Properties predicted by machine learning for real and hypothetical materials (not first-principles results):

crystal & space group & theory & cohesive energy (E_coh) [eV/atom] \\
\hline
Nb5WTe4 & P4_2/m & ML-r2SCAN+rVV10 & 5.60 \\
YIn3 & Pm-3m & ML-DFT-r2SCAN & 3.36 \\
Li4TcMoN2 & I-42m & ML-DFT-r2SCAN & 3.93 \\
K2UO2S2 & C2/m & ML-DFT-r2SCAN & 4.96 \\
ZrMn2GaFe2 & R32 & ML-DFT-r2SCAN & 4.18 \\
Bi2Te2Se & R-3m & ML-DFT-r2SCAN & 2.69 \\
Ba7CaTa32O88 & P312 & ML-DFT-r2SCAN & 7.26 \\
Ni2Pd3 & C2/c & ML-DFT-r2SCAN & 4.28 \\
W5Os6Si & Immm & ML-DFT-r2SCAN & 7.74 \\
NaLaAl4Si4 & P4/mmm & ML-DFT-r2SCAN & 4.05 \\
Zr2Mn & C2/m & ML-DFT-r2SCAN & 4.88 \\
Ti2Hf5Nb3C10 & R-3m & ML-DFT-r2SCAN & 7.78 \\